Estimated by a model fitted to DFT

[ML-predicted r2SCAN+rVV10] hexagonal NbB₂ (11-20)/γ′-Cu₃Al (001): interface separation energy = 2.95 J/m²
[ML-predicted r2SCAN+rVV10] cubic SrMg (100)/tetragonal V₈N (100): interface separation energy = 2.49 J/m²
[ML-predicted r2SCAN+rVV10] L10 NbIr (110)/C15 YPt₂ (110): interface separation energy = 4.04 J/m²
[ML-predicted r2SCAN+rVV10] P4/mmm CoPt(001) on I4/mmm Bi2O2Se(101) (remark: this method failed a lab check: work of separation): interface separation energy = 1.87 J/m²
[ML-predicted r2SCAN+rVV10] hexagonal BN (0001)/cubic CsF (100): interface separation energy = 0.22 J/m²
[ML-predicted r2SCAN+rVV10] trigonal Ta₂C (0001)/AlB2-type ThNi₂ (10-10): interface separation energy = 5.18 J/m²
[ML-predicted r2SCAN+rVV10] hexagonal Mg (10-11)/B2 VTc (100): interface separation energy = 3.49 J/m²
[ML-predicted r2SCAN+rVV10] Im-3m Cs(110) on P-3m1 ZrTe2(0001): interface separation energy = 0.85 J/m²
[ML-predicted r2SCAN+rVV10] post-perovskite CaPtO₃ (010)/orthorhombic Ba₃P₄ (010): interface separation energy = 2.74 J/m²
[ML-predicted r2SCAN+rVV10] P63/mmc AlTi4N3(0001) on C2/m Ga2O3(100) (remark: this method failed a lab check: work of separation): interface separation energy = 2.58 J/m²
[ML-predicted r2SCAN+rVV10] rhombohedral Bi₂Te₃ (0001)/cubic GaSb (111)A: interface separation energy = 0.42 J/m²
[ML-predicted r2SCAN+rVV10] film of Ta (110) on Si-terminated 312 MAX-structured Ti₃SiC₂ (0001) (remark: this method has passed no lab check, and failed one on pairs that react): work of interfacial separation per unit area = 4.98 J/m²
[ML-predicted r2SCAN+rVV10] fcc Co (100)/ZrSi2-type HfGe₂ (001): interface separation energy = 3.73 J/m²
[ML-predicted r2SCAN+rVV10] orthorhombic HfSi (210)/hexagonal AlN (11-20) (remark: this method failed a lab check: work of separation): interface separation energy = 2.2 J/m²
[ML-predicted r2SCAN+rVV10] cubic TiRu (110)/cubic ScNiSb (110) (remark: this method failed a lab check: work of separation): interface separation energy = 3.8 J/m²
[ML-predicted r2SCAN+rVV10] fluorite-type NiSi₂ (110)/tetragonal GeO₂ (100) (remark: this method failed a lab check: work of separation): interface separation energy = 0.7 J/m²
[ML-predicted r2SCAN+rVV10] Pnnm Pd2B(110) on P63/mmc Zn(0001): interface separation energy = 2.29 J/m²
[ML-predicted r2SCAN+rVV10] film of Ni (001) on scheelite-structured SrMoO₄ (001) (remark: this method failed a lab check: a work of adhesion's change between two substrates): work of interfacial separation per unit area = 1.15 J/m²
[ML-predicted r2SCAN+rVV10] orthorhombic IrSi (011)/orthorhombic SiS₂ (110) (remark: this method failed a lab check: work of separation): interface separation energy = 0.36 J/m²
[ML-predicted r2SCAN+rVV10] rhombohedral Bi (0001)/cubic TiRu (111): interface separation energy = 2.43 J/m²
[ML-predicted r2SCAN+rVV10] P6/mmm CoSn(0001) on P312 SrGeTeO6(0001) (remark: this method failed a lab check: work of separation): interface separation energy = 0.63 J/m²
[ML-predicted r2SCAN+rVV10] trigonal Sc₂C (0001)/trigonal GeO₂ (10-10) (remark: this method failed a lab check: work of separation): interface separation energy = 4.57 J/m²
[ML-predicted r2SCAN+rVV10] Pnma Ru4Si3(001) on Pnma BaH2(100) (remark: this method failed a lab check: work of separation): interface separation energy = 1.91 J/m²
[ML-predicted r2SCAN+rVV10] Im-3m W(100) on I-42m Cu2CdSnTe4(001) (remark: this method failed a lab check: work of separation): interface separation energy = 2.73 J/m²